Surrogate-model predictions for possibly hypothetical materials.

crystal & symmetry & theory & formation energy from the elements [eV atom⁻¹] \\
\hline
InCo₂ & P6₃/mmc, No. 194 & ML-r²SCAN & 0.15 \\
Ba₂BeO₃ & P-1, No. 2 & ML-r²SCAN & -2.84 \\
NbCoB₂ & Amm2, No. 38 & ML-PBEsol & -0.63 \\
TlBi₇Ge₆O₂₄ & R3, No. 146 & ML-r²SCAN+U & -1.59 \\
ordered CaTe₀.₅S₀.₅ & R-3m, No. 166 & ML-r²SCAN+rVV10 & -2.15 \\
Hf₇Ni₈Sb₆Te₇Ru₁₅ & P4/mmm, No. 123 & ML-r²SCAN & -0.46 \\
Li₂F & P-3m1, No. 164 & ML-r²SCAN & -2.09 \\
LaRuGe & P4/m & ML-r²SCAN & -0.72 \\
CoRu₂Si₃ & P2₁2₁2₁, No. 19 & ML-r²SCAN & -0.56 \\
MgScTl₂F₇ & R3m, No. 160 & ML-r²SCAN+rVV10 & -3.33 \\
Ca2YNbO6 & P-1 & ML-r²SCAN & -3.39 \\
Mg₂Ir₂Ga₃ & C2/m, No. 12 & ML-r²SCAN & -0.49 \\
Hf₂ZnAl₂ & C2/m, No. 12 & ML-r²SCAN & -0.37 \\
MnHf₂TaN₅ & Cmcm, No. 63 & ML-PBEsol & -1.27 \\
Li5SiP3 & Cc & ML-r²SCAN & -0.72 \\
La4CoTe2 & I4/mmm & ML-r²SCAN+rVV10 & -1.04 \\
BaLa₂YGa & Pmma, No. 51 & ML-r²SCAN & -0.21 \\
Ti2RhCu & P4/mmm & ML-r²SCAN & -0.44 \\
NaMg₂CdAgTe₄ & P-1, No. 2 & ML-r²SCAN & -0.78 \\
LiHf₃AlTe₈ & P2₁/m, No. 11 & ML-rev-vdW-DF2 & -0.74 \\
LaMg₄Ga₇Co & Cmcm, No. 63 & ML-r²SCAN & -0.29 \\
MgV₂Fe₃ & P4/mmm, No. 123 & ML-r²SCAN+rVV10 & 0.04 \\
SmNiPdGe₂ & P4/nmm, No. 129 & ML-r²SCAN & -0.81 \\
Ba₂SrPmCr₃Sn₃ & F222, No. 22 & ML-r²SCAN & -0.40 \\